Estimates, from a fitted model

# ML-estimated fundamental gap [electron-volts]; ML-estimated atomic volume [Å³]; ML-estimated heat conductivity [W/(m K)]; ML-estimated enthalpy of formation ΔH_f [eV/atom]
Hg3Bi2(SBr4)2 is 2.76, 29.9, 0.356, -0.63
W0.95Re0.05Se2 is 1.55, 20.2, 23.0, -0.61
orthorhombic lithium orthothiostannate is 3.14, 19.81, 2.50, -1.2
InAgSn2S6 is 1.61, 22.3, 1.03, -0.52
Cmcm SrZnSeO is 3.08, 20.5, 2.40, -2.0
I4/mmm CdBiIS2 is 1.74, 26.7, 0.58, -0.54
NaSnB5O9 is 3.94, 10.96, 2.71, -2.4
ErH3C3O6 is 5.26, 10.04, 1.71, -1.6
Na2Zn(SiS3)2 is 3.72, 22.2, 1.39, -1.1
thallium(III) selenide is 1.08, 28.1, 0.54, -0.23
Li3B6O10F is 7.23, 9.48, 2.73, -2.7
CsAl5Zn4Se12 is 3.22, 25.3, 1.33, -1.1
CsBe0.03Cd0.97Sb is 0.53, 37.1, 0.91, -0.45
I-4 Ag0.24Cu1.36Zn1.25Sn0.98Se4 is 1.01, 23.5, 1.93, -0.51
MnGe0.8Si0.2N2 is 2.82, 11.76, 9.2, -0.52
CsTiTl3O7 is 2.32, 15.99, 1.26, -1.6